A fitted model's guesses for materials that may not exist (not first-principles results).

ML-r2SCAN meta-GGA run on Ca3RhAl3Si2 [P-62m] finished: reflectivity at 550 nm = 49.6 %
ML-r2SCAN meta-GGA run on AsCoMgP₅Yb [C2] finished: reflectivity at 550 nm = 37.9 %
ML-r2SCAN meta-GGA run on La4RuSn3 [P4/mmm] finished: reflectivity at 550 nm = 51.9 %
ML-r2SCAN meta-GGA run on LaMg₉Zn₃ [C2/m] finished: reflectivity at 550 nm = 76.2 %